# Neural-network predictions for materials that may not exist

[ML-HSE06 hybrid DFT] Bi₃ONS₂ (R3̄c): estimated VBM–CBM gap = 1.25 eV
[ML-r2SCAN with hybrid band edges] amorphous Sc0.5Ga0.5O0.91N0.39 on monolayer WS2 (remark: a learned potential made the glass; this method failed a lab check): conduction-edge offset (Sc₀.₅Ga₀.₅O₀.₉₁N₀.₃₉ relative to WS₂) = 1.30 eV
[ML-r2SCAN+rVV10 with HSE06 band edges] spinel-type ZnAl₂O₄(001) with a Be(0001) overlayer: electron Schottky barrier = 2.64 eV
[an ML model of a learned potential] Si₀.₇₈Mg₀.₁₄Y₀.₀₈O₁.₁₇₁N₀.₄₃₃ glass: mass density (ρ) = 2.83 g/cc
[ML-r2SCAN+D3] amorphous As19Ge15Te52Se14 (remark: a learned potential made the glass): formation energy per atom = 0.05 eV atom⁻¹
[ML-r2SCAN meta-GGA] a-SiO₂/(Yb,Al)O_x/a-HfO₂ (Yb:Al = 75:25 in the interlayer) (remark: a learned potential made the glass; this method failed a lab check; the HfO2 is largely crystalline): change in threshold voltage = -0.186 V
[ML-r2SCAN+rVV10 with HSE06 band edges] YZn(110) [Pm3̄m] on top of HfO₂(001) [Pbca] (remark: this method failed a lab check): electron Schottky barrier = 1.16 eV
[an ML model of a learned potential] (Y₂O₃)₀.₂₈₁(SiO₂)₀.₅₁₉(La₂O₃)₀.₂ glass: mass density (ρ) = 4.71 g/cc